Estimated by a model fitted to DFT

| Crystal | Space group | Case | Method | Binding energy (positive if they attract) (Fermi level at the conduction band's bottom) [eV] |
|---|---|---|---|---|
| polar orthorhombic HfO2 | Pca21 | extra, interstitial Li atom beside N in place of one O atom | ML-HSE06 | 0.02 |